Estimates for ideal, clean interfaces

Compound & Theory & Remark & Interfacial work of separation [J m-2] \\
\hline
hcp thallium(0001)/fcc gold(111) & ML-r2SCAN+rVV10 & - & 1.6 \\
hexagonal niobium diboride (0001)/cubic gallium nitride (110) & ML-r2SCAN+rVV10 & this method failed a lab check: work of separation & 3.3 \\
Pnma IrGe(011) on P6/mmm SrPd5(10-10) & ML-r2SCAN+rVV10 & - & 3 \\
P42/mnm MoO2(001) on Pnma Mg2SiO4(010) & ML-r2SCAN+rVV10 & this method failed a lab check: work of separation & 2.1 \\
NaTl-type LiGa(111)/bcc potassium(111) & ML-r2SCAN+rVV10 & - & 0.5 \\
orthorhombic titanium monosilicide (001)/tetragonal hafnium dihydride (112) & ML-r2SCAN+rVV10 & - & 2.4 \\
fcc rhodium(100)/orthorhombic ruthenium diboride (110) & ML-r2SCAN+rVV10 & - & 5 \\
CsCl-type YbIn(111)/L12 NbIr$_3$(100) & ML-r2SCAN+rVV10 & - & 3.6 \\
cubic LaZn(110)/cubic scandium monoselenide (100) & ML-r2SCAN+rVV10 & - & 1.2 \\
cubic LuPd(110)/hexagonal YCu$_5$(10-10) & ML-r2SCAN+rVV10 & - & 2.9 \\
bcc vanadium(110)/trigonal Ti$_6$O(10-10) & ML-r2SCAN+rVV10 & - & 4.2 \\
Si-terminated pentatungsten trisilicide (110)–hafnium(0001) interface & ML-r2SCAN+rVV10 & this method has passed no lab check, and failed one on pairs that react & 3.7 \\
face-centered cubic nickel(100)/monoclinic HZO(001) [ferroelectric hafnia (100)] & ML-r2SCAN+rVV10 & this method failed a lab check: work of separation & 2.1 \\
cubic scandium dodecaboride (110)/tetragonal germanium dioxide (100) & ML-r2SCAN+rVV10 & this method failed a lab check: work of separation & 2.9 \\
hexagonal Nb$_3$S$_4$(10-10)/hexagonal gallium nitride (10-10) & ML-r2SCAN+rVV10 & this method failed a lab check: work of separation & 1.4 \\
hexagonal lanthanum(0001)/cubic hafnium nitride (100) & ML-r2SCAN+rVV10 & - & 2.1 \\
Cmcm Hf3AlN(001) on I4/mmm Bi2O2Se(101) & ML-r2SCAN+rVV10 & this method failed a lab check: work of separation & 2.7 \\
rhombohedral nickel carbide (11-23)/trigonal Rb$_2$PtC$_2$(10-10) & ML-r2SCAN+rVV10 & this method failed a lab check: work of separation & 0.7 \\
rhombohedral bismuth(01-12)/cubic copper niobium sulfide (110) & ML-r2SCAN+rVV10 & this method failed a lab check: work of separation & 0.5 \\
monoclinic Ta$_2$Te$_3$(20-1)/cubic TiRu(100) & ML-r2SCAN+rVV10 & - & 1.8 \\
Pm-3m YZn(110) on C2/m CuAl(001) & ML-r2SCAN+rVV10 & - & 2.8 \\
Pnma YF3(101) on P-3m1 Nd2O2S(0001) & ML-r2SCAN+rVV10 & - & 1.1 \\
orthorhombic FeAl$_6$(001)/titanium dioxide (100) (P4$_2$/mnm) & ML-r2SCAN+rVV10 & this method failed a lab check: work of separation & 1.3 \\
cubic LiZn(100)/cubic rhodium silicide (100) & ML-r2SCAN+rVV10 & - & 2.2 \\
Im-3m Cr(100) on Pbcn FeAl3Si2(100) & ML-r2SCAN+rVV10 & - & 3.3 \\
tantalum disilicide (11−21)–platinum(111) interface & ML-r2SCAN+rVV10 & this method has passed no lab check, and failed one on pairs that react & 4.8 \\
hexagonal cadmium(0001)/tetragonal AlInP$_2$(112) [zincblende (110)] & ML-r2SCAN+rVV10 & this method failed a lab check: work of separation & 0.7 \\
titanium disilicide (010) (Cmcm)/tetragonal AlInP$_2$(001) [zincblende (100)] & ML-r2SCAN+rVV10 & this method failed a lab check: work of separation & 1.8 \\
antiperovskite Ti$_3$InN(110)/γ-Sr$_2$GeSe$_4$(010) & ML-r2SCAN+rVV10 & this method failed a lab check: work of separation & 2.3 \\
P63/mmc Ti(0001) on I4/mmm Sm2O2Te(103) & ML-r2SCAN+rVV10 & this method failed a lab check: work of separation & 2.3 \\
B2 YAg(111)/CsCl-type YbIn(111) & ML-r2SCAN+rVV10 & - & 2.8 \\
tetragonal CuAu(001)/hexagonal nickel nitride (10-11) & ML-r2SCAN+rVV10 & - & 4.2 \\